Estimates for ideal, clean interfaces

{"formula": "hexagonal Zr5Ge3 (10-10)/cubic FeS2 (100)", "xc": "ML-estimated r2SCAN+rVV10", "remark": "this method failed a lab check: work of separation", "W_sep [J/m²]": 2.98}
{"formula": "Fd-3m LaRu2(100) on P42/nmc HfO2(100)", "xc": "ML-estimated r2SCAN+rVV10", "remark": "this method failed a lab check: work of separation", "W_sep [J/m²]": 1.87}
{"formula": "cubic BP (110)/cubic ZnS (100)", "xc": "ML-estimated r2SCAN+rVV10", "W_sep [J/m²]": 1.17}
{"formula": "B2 YAg (110)/cubic Fe3O4 (110)", "xc": "ML-estimated r2SCAN+rVV10", "W_sep [J/m²]": 2.44}
{"formula": "orthorhombic Si2N2O (110)/α-CdP2 (010)", "xc": "ML-estimated r2SCAN+rVV10", "W_sep [J/m²]": 1.03}
{"formula": "Sr (111) on Sr-terminated cubic perovskite-structured SrVO3 (001)", "xc": "ML-estimated r2SCAN+rVV10", "remark": "this method has passed no lab check, and failed one on pairs that react", "W_sep [J/m²]": 0.84}
{"formula": "Pnma NiGe(101) on P63mc InN(10-10)", "xc": "ML-estimated r2SCAN+rVV10", "remark": "this method failed a lab check: work of separation", "W_sep [J/m²]": 1.98}
{"formula": "Na(110) on PbWO4(101) (scheelite structure)", "xc": "ML-estimated r2SCAN+rVV10", "remark": "this method failed a lab check: a work of adhesion's change between two substrates", "W_sep [J/m²]": 0.84}
{"formula": "Fm-3m Pb(100) on Cmcm NiB(010)", "xc": "ML-estimated r2SCAN+rVV10", "W_sep [J/m²]": 1.72}
{"formula": "tetragonal FePt (101)/orthorhombic RuGa2 (111)", "xc": "ML-estimated r2SCAN+rVV10", "remark": "this method failed a lab check: work of separation", "W_sep [J/m²]": 2.92}
{"formula": "V (110) on scheelite-structured SrMoO4 (001)", "xc": "ML-estimated r2SCAN+rVV10", "remark": "this method failed a lab check: a work of adhesion's change between two substrates", "W_sep [J/m²]": 2.7}
{"formula": "trigonal Sb2Te (0001)/hexagonal MoSe2 (0001)", "xc": "ML-estimated r2SCAN+rVV10", "remark": "this method failed a lab check: work of separation", "W_sep [J/m²]": 0.29}